ML-r2SCAN+U predicts that Mn2SnSiO6 (Pna21) has a maximum local magnetic moment of 4 μ_B.